Estimated by a model fitted to DFT

Q: What does ML-estimated r2SCAN+rVV10 give for La(001) on W2C(101) (ζ-Fe2N structure) (remark: this method has passed no lab check, and failed one on pairs that react)?
A: The W_sep is 3.29 J/m2.

Task: estimate the ML-estimated r2SCAN+rVV10 result for Al3Sc(111) on W5Si3(101) (W5Si3 structure) (remark: this method has passed no lab check, and failed one on pairs that react).
Answer: W_sep 3.36 J/m2

Q: What does ML-estimated r2SCAN+rVV10 give for hexagonal Mg(0001) on a cubic AuZn(100) substrate?
A: The W_sep is 2.24 J/m2.

Q: What does ML-estimated r2SCAN+rVV10 give for TiSi2(010) (Fddd) on a hexagonal Co(0001) substrate?
A: The W_sep is 3.95 J/m2.

Task: estimate the ML-estimated r2SCAN+rVV10 result for cubic TiN(100) on a tetragonal CdGeAs2(100) substrate (remark: this method failed a lab check: work of separation).
Answer: W_sep 0.9 J/m2

Task: estimate the ML-estimated r2SCAN+rVV10 result for C15 LuIr2(111) on an orthorhombic GdAlO3(110) substrate (remark: this method failed a lab check: work of separation).
Answer: W_sep 2.24 J/m2

Q: What does ML-estimated r2SCAN+rVV10 give for P63/mmc PtSn(10-11) on F-43m CuI(100) (remark: this method failed a lab check: work of separation)?
A: The W_sep is 1.07 J/m2.

Q: What does ML-estimated r2SCAN+rVV10 give for cubic LaB6(111) on a trigonal CaI2(0001) substrate (remark: this method failed a lab check: work of separation)?
A: The W_sep is 0.27 J/m2.